Estimated by a model fitted to DFT

| Formula | Method | Remark | Interfacial work of separation [J/m^2] |
|---|---|---|---|
| defect chalcopyrite ZnIn₂Te₄(100)/cubic CsBr(100) | ML-predicted r2SCAN+rVV10 | - | 0.2 |
| P6/mmm HfB2(10-11) on Pm-3m HoRh(111) | ML-predicted r2SCAN+rVV10 | - | 3.55 |
| tetragonal CoPt(001)/L12 NbRh₃(111) | ML-predicted r2SCAN+rVV10 | - | 4.54 |
| cubic BaF₂(110)/rhombohedral SrCeN₂(101̄4) | ML-predicted r2SCAN+rVV10 | - | 0.71 |
| orthorhombic Cs₂P₃(001)/hexagonal GaN(101̄0) | ML-predicted r2SCAN+rVV10 | - | 0.39 |
| C49 ZrSi₂(010)/tetragonal CuAlS₂(110) | ML-predicted r2SCAN+rVV10 | this method failed a lab check: work of separation | 1.89 |
| orthorhombic RuB₂(110)/fcc Rh(100) | ML-predicted r2SCAN+rVV10 | - | 4.95 |
| Mg(0001) on SrF2(110) (fluorite structure) | ML-predicted r2SCAN+rVV10 | this method failed a lab check: a work of adhesion's change between two substrates | 0.41 |
| hexagonal Mg(101̄0)/rock-salt LaBi(100) | ML-predicted r2SCAN+rVV10 | - | 0.95 |
| cubic DyH₂(111)/C15 NdPt₂(111) | ML-predicted r2SCAN+rVV10 | - | 2.16 |
| tetragonal Ni₂B(110)/β-Ta₂N(112̄1̄) | ML-predicted r2SCAN+rVV10 | - | 4.27 |
| stannite Cu₂CdSnTe₄(001)/tetragonal LaOF(001) | ML-predicted r2SCAN+rVV10 | - | 0.34 |
| hexagonal YCu₅(101̄0)/tetragonal Zr₅Te₄(110) | ML-predicted r2SCAN+rVV10 | - | 1.61 |
| CsCl-type NdCd(110)/rhombohedral Y₆WO₁₂(011̄2) | ML-predicted r2SCAN+rVV10 | this method failed a lab check: work of separation | 1.81 |
| hexagonal TaB₂(101̄1)/delafossite PtCoO₂(112̄0) | ML-predicted r2SCAN+rVV10 | - | 2.41 |
| WC-type MoP(0001)/body-centered tetragonal In(101) | ML-predicted r2SCAN+rVV10 | - | 3.72 |